Values estimated by a neural network for real and hypothetical materials

ML-r2SCAN+rVV10 shifted to the HSE06 gap gives K₂NaIrCl₆ [I4/m] a n(E ⊥ c) at 589 nm of 1.8.